## Hf3Fe4Sn5Ge3Pd4 (space group No. 65)
ML-r2SCAN results
largest spin magnetic moment in an atom-centered sphere: 2.32 μB

## Ra3Mn2IrS9 (space group R3)
ML-r2SCAN+U results
transport spin polarisation: 99 %

## Pd7Al2Sn (space group No. 139)
ML-r2SCAN results
interband imaginary permittivity ε″ at 3 eV: 10.1

## LaMg3Bi2 (space group No. 191), neutral magnesium-site vacancy (VMg)
ML-r2SCAN results
vacancy-induced Δμ_tot: -0.014 μB

## Ba3Sr3As4P2 (space group No. 189)
ML-r2SCAN and r2SCAN+rVV10 results
ω_LO,max: 292 cm-1

## CuSc15O24 (space group No. 148), (10-14)-oriented surface, from the bulk band edges
ML-r2SCAN results
conduction band minimum below the vacuum level: 4.67 eV

## Li12CaMgS8 (space group R-3m)
ML-r2SCAN shifted to the HSE06 gap results
predicted E_onset − E_g: 0.658 eV

## Si0.53125Ge0.46875/Si0.8125Ge0.1875 on Ge(001)
ML-HSE06 + spin-orbit coupling results
predicted E_g(Si0.8125Ge0.1875): 0.508 eV